Surrogate-model predictions

I-42d MgGeP2(110) on C2/m HgCdO2(100) / ML-predicted r2SCAN+rVV10 / work of separation 1.5 J/m²
Ti3Al (10-10) grown on ZnSe (100) / ML-predicted r2SCAN+rVV10 (remark: this method failed a lab check: work of separation) / work of separation 2.38 J/m²